Surrogate-model predictions

Pm-3m LaMg(110) on P63/mmc Pt2Si3(0001) by ML-r2SCAN+rVV10 -> separation work 2.84 J/m2
Pt2Si(112) with a Zr2Se(010) overlayer by ML-r2SCAN+rVV10 -> separation work 3.13 J/m2
AgAlS2(110) with a CuInO2(01-12) overlayer by ML-r2SCAN+rVV10 -> separation work 0.95 J/m2
AgGaTe2(101) with a Tm(0001) overlayer by ML-r2SCAN+rVV10 (remark: this method failed a lab check: work of separation) -> separation work 2.34 J/m2